# Values estimated by a neural network for materials that may not exist

Li in Ta at 700 K by ML-r²SCAN => free energy of segregation to grain boundaries -0.9 eV